Formula, Space group, Method, Mean linear thermal expansion coefficient at room temperature from r2SCAN [ppm/°C]
ScMnRu₂C, P4/mmm, "ML-r2SCAN, quasi-harmonic to first order", 7.3